At the ML-r²SCAN level, Mn$_{8}$Sc$_{9}$SiC$_{14}$ (No. 62) shows a K$_{0}$ of 161 GPa.
According to ML-r²SCAN, K2ZrTiC10 (P-3m1) has a K$_{0}$ of 88 GPa.